We used a machine-learned model to estimate what the named method would give for every value below; these are not calculations or measurements. Some random noise has been added.

For a system consisting of interstitial W next to an As vacancy defect (Wᵢ–Vac_As) in zinc blende BAs, the ML-estimated HSE06 hybrid DFT binding energy (isolated defects minus complex) for neutral defects is 4.2 eV.
As for a Ba substitutional on Ca complexed with a Bi substitutional on F in fluorite CaF2, the binding energy (positive if they attract) (between neutral defects) with ML-estimated HSE06 hybrid DFT comes out at 1.0 eV.
The table lists the ML-estimated HSE06 hybrid DFT pairing energy for neutral defects (positive if bound) for H at an interstitial site adjacent to Au at an interstitial site in zinc blende ZnS (F$\bar{4}$3m) as 2.0 eV.
Method: ML-estimated HSE06 hybrid DFT; property: Eb (neutral defects, isolated defects minus complex); structure: a vacancy of Y next to Cl on O's site in cubic Y2O3 (Ia-3); value: 5.72 eV.
Modelling a vacancy of O next to interstitial Ru in alpha-SnO (P4/nmm) with ML-estimated HSE06 hybrid DFT, one finds that the pairing energy (neutral pair from neutral constituents, > 0 is attractive) is 1.7 eV.
ML-estimated HSE06 hybrid DFT predicts the binding energy (positive if they attract) (between neutral defects) for the copper–vacancy complex (Cu_Ti–V_O) in anatase TiO2 (I4_1/amd) to be 4.3 eV.
Result for a nearest-neighbor Mg_Ga–Sb_Ga pair in wurtzite GaN, ML-estimated HSE06 hybrid DFT level, complex binding energy for neutral defects (isolated defects minus complex): 3.40 eV.
Method: ML-estimated HSE06 hybrid DFT; property: neutral-state binding energy; structure: a complex of the Sr_W substitutional defect and an extra Na atom on the monolayer at nearest-neighbour separation in ML WS2; value: 2.0 eV.
For the binding energy for neutral defects (energy cost of separating the pair) of a nearest-neighbor Zn_i–Ru_i pair in rhombohedral lanthanum aluminum oxide, ML-estimated HSE06 hybrid DFT yields 1.21 eV.
Result for an As-for-P substitution paired with a P monovacancy (As_P–V_P) in zinc-blende GaP, ML-estimated HSE06 hybrid DFT level, E_bind for neutral pair from neutral constituents (> 0 is attractive): 0.7 eV.
The ML-estimated HSE06 hybrid DFT Eb (neutral defects, positive = bound) for the (Te_O–Ge_Zr) defect complex in zircon (ZrSiO₄) is 2.92 eV.
Note that the ML-estimated HSE06 hybrid DFT association energy (positive means attraction) for neutral defects for an iron-for-silicon substitution neighboring a vanadium-for-silicon substitution in quartz (silicon dioxide) (P3_221, #154) is 5.85 eV.
For the Eb for neutral pair from neutral constituents (energy cost of separating the pair) for the hydrogen-molybdenum pair (H_O–Mo_i) in α-quartz germania (P3121, trigonal), the ML-estimated HSE06 hybrid DFT value is about 2.6 eV.
The table lists the ML-estimated HSE06 hybrid DFT pair dissociation energy (energy needed to split the neutral pair into isolated neutral defects) for substitutional Ge on the W site and an extra Fe atom on the monolayer on neighbouring sites in ML WS2 as 3.6 eV.
The ML-estimated HSE06 hybrid DFT prediction for the binding energy E_b for neutral defects (isolated defects minus complex) of a vacancy of Sr next to Hf on Ti's site in tetragonal SrTiO3 (I4/mcm) is -0.40 eV.
For the Si_O–Re_Ga pair in monoclinic Ga2O3, the ML-estimated HSE06 hybrid DFT complex binding energy for neutral defects (> 0 is attractive) is -0.43 eV.
Using ML-estimated HSE06 hybrid DFT, we find that the Eb (neutral defects, > 0 is attractive) for Sr_Ti–Pt_i in rutile (TiO2) is about 4.5 eV.
